Learned estimates of DFT results for known or invented materials (not first-principles results)

At the ML-r2SCAN+U level, CsCrP2O7 (P4/mbm) shows an ab-plane effective electron mass of 4 m_e.
According to ML-r2SCAN+rVV10, TaHSe2 (R3m) has an ab-plane effective electron mass of 0.7 m_e.
According to ML-DFT-r2SCAN, rhombohedral B2 O6 Si1 Sr1 (R-3) has an ab-plane effective electron mass of 1.0 m_e.
According to ML-r2SCAN+U, rhombohedral aluminum chromium oxide Al3CrO6 (R-3) has an ab-plane effective electron mass of 8 m_e.
According to ML-r2SCAN+rVV10, tetragonal I2 K4 O1 (I4/mmm) has an ab-plane effective electron mass of 0.4 m_e.
According to ML-r2SCAN+U, tetragonal Al1 Fe1 O6 Se1 (P42nm) has an ab-plane effective electron mass of 1.9 m_e.
At the ML-r2SCAN+U level, rhombohedral nickel osmium fluoride NiOsF6 (R-3) shows an ab-plane effective electron mass of 17 m_e.
According to ML-r2SCAN+U, rhombohedral magnesium cadmium oxide Mg4Cd9O13 (R3m) has an ab-plane effective electron mass of 0.20 m_e.
At the ML-DFT-r2SCAN level, tetragonal potassium radium lanthanum fluoride KRa2LaF8 (I-4m2) shows an ab-plane effective electron mass of 16 m_e.
According to ML-DFT-r2SCAN, trigonal As1 La1 O6 Zr1 (P-31c) has an ab-plane effective electron mass of 0.8 m_e.
According to ML-r2SCAN+rVV10, tetragonal Br2 Ca2 Cu1 O2 (I4/mmm) has an ab-plane effective electron mass of 0.7 m_e.
At the ML-r2SCAN+rVV10 level, rhombohedral yttrium silver titanium oxide Y3Ag3TiO8 (R-3m) shows an ab-plane effective electron mass of 1.2 m_e.
At the ML-DFT-r2SCAN level, hexagonal Br1 Lu3 O12 Te4 (P63) shows an ab-plane effective electron mass of 6 m_e.
At the ML-r2SCAN+U level, hexagonal lutetium magnesium tungsten oxide Lu3Mg2W3O12 (P63mc) shows an ab-plane effective electron mass of 8 m_e.
According to ML-DFT-r2SCAN, rhombohedral Bi2 K1 O6 Sb1 (R3) has an ab-plane effective electron mass of 1.4 m_e.
According to ML-DFT-r2SCAN, hexagonal magnesium chromium nitride MgCrN2 (P63/mmc) has an ab-plane effective electron mass of 2.0 m_e.